Estimates from a network trained on simulations for real and hypothetical materials (not simulated directly).

Task: estimate the ML-r2SCAN+U result for the (102) Hf3O15Y2Zr3 surface (space group Amm2, #38) (from the bulk band edges).
Answer: ionization energy 6.76 eV